# Approximate values from a learned model

According to ML-r2SCAN, Ta-O-N glass (N/(N+O) = 0.74) (remark: a learned potential made the glass) has a static dielectric constant of 26.4.
At the ML-r²SCAN+rVV10 level, the tetragonal O21Sr5Y8Zn4(110) surface [I4/m, tetragonal] shows an ionization energy of 4.46 eV.
According to ML-r2SCAN, trigonal Au2KLaSb2 [P-3m1, trigonal] has a shear modulus of 24.0 GPa.
According to ML-HSE06 + SOC, AlAs1−xSbx (x = 0.4375)/AlxGa1−xAs (x = 0.75) on a (001) GaSb substrate (remark: this method failed a lab check) has an electron barrier from the first layer into the second of -0.21 eV.